Estimates for ideal, clean interfaces

Q: What does estimated r2SCAN+rVV10 give for Li3Sb (111) grown on BiOI (001)?
A: The work of separation W_sep is 0.46 J/m^2.

Q: What does estimated r2SCAN+rVV10 give for Fm-3m Pb(111) on Pm-3m LaPb3(111)?
A: The work of separation W_sep is 1.14 J/m^2.